Machine-learning estimates for known or invented materials (not first-principles results)

Formula	Symmetry	Case	Functional	Remark	Result
a-Si0.65Ta0.26Al0.09O1.465N0.413	-	-	ML-r2SCAN	a learned potential made the glass	form. energy -2.43 eV atom⁻¹
Nb2V2SiSe2S2	P4/nmm, no. 129	-	ML-r2SCAN+rVV10	-	enthalpy of formation -1.02 eV atom⁻¹
(001)-oriented ordered Hf0.2Ti0.8N surface	I4/m, no. 87	-	ML-r2SCAN	-	workfunction 2.54 eV
Cd(OCN)2	P-3m1	(10-14) surface, from the bulk band edges	ML-r2SCAN	-	ionisation energy 6.93 eV
ScSb on Cd2SeTe(001)	-	-	ML-r2SCAN	-	energy per unit interface area -0.37 J/m²
amorphous 72Al2O3–28P2O5 (mol%)	-	-	ML-r2SCAN	a learned potential made the glass	zero-frequency dielectric constant 6.44
amorphous SiO2/HfO2 with an oxide layer of 75% Ta and 25% Bi	-	-	ML-r2SCAN	a learned potential made the glass; this method failed a lab check; the HfO2 is largely crystalline	threshold voltage shift -0.369 V
cubic ScF3(110)/cubic BP(110)	-	-	ML-r2SCAN+rVV10 with HSE06 band edges	-	valence band step from BP to ScF3 -5.82 eV